Ga–Y–Ti–O–N glass (27.2 at.% Ga, 11.4 at.% Y, 2 at.% Ti, 54 at.% O and 5.3 at.% N); ML-HSE06 (remark: a learned potential made the glass); estimated band gap (tail states included) 3.98 eV
AsSbSe glass (atomic ratio As:Sb:Se = 18:19:63); ML-r2SCAN+D3 (remark: a learned potential made the glass); estimated electronic gap not counting tail states 1.44 eV
Si–Sc–O–N glass (27 at.% Si, 11 at.% Sc, 45.3 at.% O and 16.8 at.% N); ML-r2SCAN (remark: a learned potential made the glass); estimated band gap (tail states included) 3.26 eV
Sr₂₅.₅Si₁₂.₈Y₄.₃O₅₇.₄ glass; ML-HSE06 (remark: a learned potential made the glass); estimated band gap (tail states included) 4.82 eV
GaGeTe glass (atomic ratio Ga:Ge:Te = 23:5:72); ML-HSE06 (remark: a learned potential made the glass); estimated electronic gap not counting tail states 1.35 eV
Sr₁₇.₂Si₁₄.₅Ti₇.₄O₆₀.₉ glass; ML-r2SCAN (remark: a learned potential made the glass); estimated band gap (tail states included) 3.56 eV
SiTeS glass (atomic ratio Si:Te:S = 69:25:6); ML-HSE06 (remark: a learned potential made the glass); estimated electronic gap not counting tail states 1.78 eV
germanium-arsenic-antimony-sulfur-oxygen glass (4 at.% Ge, 33 at.% As, 11 at.% Sb, 25 at.% S and 27 at.% O); ML-HSE06 (remark: a learned potential made the glass); estimated electronic gap not counting tail states 2.62 eV
SiTe glass (atomic ratio Si:Te = 48:52); ML-r2SCAN+D3 (remark: a learned potential made the glass); estimated electronic gap not counting tail states 1.33 eV
SiAsSbTe glass (atomic ratio Si:As:Sb:Te = 3:14:15:68); ML-HSE06 (remark: a learned potential made the glass); estimated electronic gap not counting tail states 1.22 eV
Si₂₂.₄Al₁₃.₁O₆₄.₅ glass; ML-HSE06 (remark: a learned potential made the glass); estimated band gap (tail states included) 5.86 eV
Sr₂₄.₅Si₁₇O₅₈.₅ glass; ML-HSE06 (remark: a learned potential made the glass); estimated band gap (tail states included) 5.07 eV
Al₁₅.₄Ti₁₁.₅Si₉O₆₄.₁ glass; ML-r2SCAN (remark: a learned potential made the glass); estimated band gap (tail states included) 3.06 eV
amorphous Se48Mg42La10 oxynitride with 18% N; ML-HSE06 (remark: a learned potential made the glass); estimated band gap (tail states included) 3.95 eV
Al₃₁.₂Si₄.₆Ti₂.₇O₆₁.₅ glass; ML-r2SCAN (remark: a learned potential made the glass); estimated band gap (tail states included) 3.23 eV
amorphous Si78Ta9Ti9La4 oxynitride with 5% N; ML-r2SCAN (remark: a learned potential made the glass); estimated band gap (tail states included) 2.90 eV
Al₂₅.₇La₈.₂Si₅.₁O₆₁ glass; ML-r2SCAN (remark: a learned potential made the glass); estimated band gap (tail states included) 4.23 eV
amorphous Al73Mg19As8 oxide; ML-r2SCAN (remark: a learned potential made the glass); estimated band gap (tail states included) 3.74 eV
Si–Al–O–N glass (32.9 at.% Si, 4.5 at.% Al, 42.6 at.% O and 20 at.% N); ML-r2SCAN (remark: a learned potential made the glass); estimated band gap (tail states included) 3.87 eV
Ga–Mg–O–N glass (28.9 at.% Ga, 17 at.% Mg, 41.7 at.% O and 12.4 at.% N); ML-r2SCAN (remark: a learned potential made the glass); estimated band gap (tail states included) 2.49 eV
amorphous As29S12Se39Te20; ML-HSE06 (remark: a learned potential made the glass); estimated electronic gap not counting tail states 1.87 eV
Al₁₅.₂Sc₁₂.₉Si₅.₃Ti₄.₆O₆₂ glass; ML-r2SCAN (remark: a learned potential made the glass); estimated band gap (tail states included) 3.36 eV
Si₁₉.₉La₁₀.₃Ta₄.₁O₆₅.₆ glass; ML-HSE06 (remark: a learned potential made the glass); estimated band gap (tail states included) 5.54 eV
amorphous As51Se37S12; ML-r2SCAN+D3 (remark: a learned potential made the glass); estimated electronic gap not counting tail states 1.67 eV
amorphous As29Ge22Si9Se40; ML-HSE06 (remark: a learned potential made the glass); estimated electronic gap not counting tail states 1.92 eV
amorphous As90Y10 oxynitride with 24% N; ML-r2SCAN (remark: a learned potential made the glass); estimated band gap (tail states included) 2.61 eV
GeSiSeS glass (atomic ratio Ge:Si:Se:S = 28:5:54:13); ML-HSE06 (remark: a learned potential made the glass); estimated electronic gap not counting tail states 2.37 eV
amorphous Ge21Te50Se29; ML-r2SCAN+D3 (remark: a learned potential made the glass); estimated electronic gap not counting tail states 1.15 eV
GeSbS glass (atomic ratio Ge:Sb:S = 20:26:54); ML-r2SCAN+D3 (remark: a learned potential made the glass); estimated electronic gap not counting tail states 1.71 eV
Ga–Sc–O–N glass (40.6 at.% Ga, 3.1 at.% Sc, 38.3 at.% O and 18 at.% N); ML-HSE06 (remark: a learned potential made the glass); estimated band gap (tail states included) 3.22 eV
Si₁₆.₄Al₁₁.₂La₆.₇Sr₃O₆₂.₇ glass; ML-r2SCAN (remark: a learned potential made the glass); estimated band gap (tail states included) 4.38 eV
Y₁₆.₆La₉.₄Si₇.₅Ti₄.₁O₆₂.₃ glass; ML-r2SCAN (remark: a learned potential made the glass); estimated band gap (tail states included) 3.71 eV